Approximate values from a learned model for possibly hypothetical materials (not first-principles results).

Formula & Symmetry & Method & Predicted energy gap [eV] \\
\hline
B$_{2}$OS$_{2}$ & No. 160 & ML-DFT-HSE06 & 4.3 \\
Eu$_{2}$VSiTe & No. 194 & ML-DFT-HSE06 & 0.0 \\
Sr$_{9}$Ru$_{4}$Pt$_{6}$O$_{31}$ & No. 42 & ML-DFT-HSE06 & 1.2 \\
Ta$_{4}$BaSb$_{11}$O$_{32}$ & No. 1 & ML-DFT-HSE06 & 1.2 \\
Cu$_{2}$Sb$_{3}$ & No. 12 & ML-DD-r2SCANH with spin-orbit coupling & 0.5 \\
MnBAsO & Pmc21 & ML-DFT-HSE06 & 0.1 \\
RbHCl$_{2}$ & No. 71 & ML-DFT-HSE06 & 6.7 \\
Be$_{2}$AgBTe$_{4}$ & I$\bar{4}$2m, No. 121 & ML-DD-r2SCANH with spin-orbit coupling & 2.0 \\
B3Ir2Pt5S5 & R-3m & ML-DFT-HSE06 & 0.0 \\
Rb2FI4Ba2 & I4/mmm & ML-DFT-HSE06 & 0.4 \\
MnGeON & No. 129 & ML-DFT-HSE06 & 0.0 \\
AlCrSe3 & P21/m & ML-DFT-HSE06 & 1.6 \\
La$_{4}$Ir$_{2}$Se & No. 166 & ML-DFT-HSE06 & 0.0 \\
Li3AlSiTe5 & Cc & ML-DFT-HSE06 & 2.3 \\
Li3Sc5CrBiS10 & R3 & ML-DFT-HSE06 & 0.9 \\
CsSiNH$_{4}$F$_{14}$ & No. 4 & ML-DFT-HSE06 & 6.9 \\